ML-r2SCAN+rVV10 with HSE06 band edges gives Pnnm CrB4(100) on P63/mmc MgMoN2(10-12) (remark: this method failed a lab check) an electron barrier of 1.2 eV.
ML-r2SCAN+rVV10 with HSE06 band edges predicts that Pm-3m CsCl(110) on I41/a BaWO4(112) has a valence offset (film less substrate) of 0.7 eV.
ML-HSE gives a La_Sr center in Ba2SrTi2O7 (I4mm) (remark: further charges may be stable) a transition level above valence band (+1/0) of 3.4 eV.
ML-r2SCAN+rVV10 gives K(110) on Si-ended V3Si(111) (A15 structure) (remark: this method failed a lab check) a work of separation of 1.1 J/m².
ML-r²SCAN gives Sc3Au2In (P-3m1) an energy of formation of -0.7 eV per atom.
ML-r²SCAN predicts that amorphous Ge60Zn40 oxide (remark: a learned potential made the glass) has a static dielectric constant of 10.
an ML model of a dielectric-dependent hybrid + spin-orbit coupling gives the SrZrO3–KTaO3 heterointerface grown on SrTiO3(001) (remark: this method failed a lab check) an electron barrier from the first layer into the second of -1.9 eV.
ML-r2SCAN+rVV10 with HSE06 band edges gives a P_i center in Ca3AlP3 (Cmce) (in the growth that favours it most) (remark: further charges may be stable) a formation energy with Fermi level in mid gap of 2.0 eV.
ML-r²SCAN predicts that the dilute limit of Cr doping in Pt has a heat of solution from its element of -1.5 eV.
ML-r2SCAN with HSE06 band edges gives a La_Ca center in CaZrO3 (Pnma) (in the growth that favours it most) (remark: further charges may be stable) a formation energy with Fermi level in mid gap of -1.8 eV.
ML-r²SCAN gives a (111)-oriented surface of IrNb6Al (Pmm2) a surface energy of 2.6 J/m².
ML-r²SCAN predicts that a (103)-oriented surface of AuMgZn2 (P4/mmm) has a work function of 4.1 eV.
ML-r2SCAN+rVV10 predicts that Pbcm CaNb2O4(100) on I4mm BaCaTi2O6(100) [perovskite (110)], fit 3 (remark: this method failed a lab check) has a work of separation of 1.3 J/m².
ML-r2SCAN+rVV10 with HSE06 band edges gives the Ag(111)/spinel-structured MgGa2O4(001) interface an electron barrier of 1.5 eV.
ML-r2SCAN+rVV10 with HSE06 band edges gives a film of R3m InSe(0001) on Ia-3 Y2O3(110) a valence offset (film less substrate) of 0.5 eV.
ML-r²SCAN gives a neutral Va_O center in Mg2Pt2O7 (Fd-3m) (O-rich) a defect formation energy of 0.8 eV.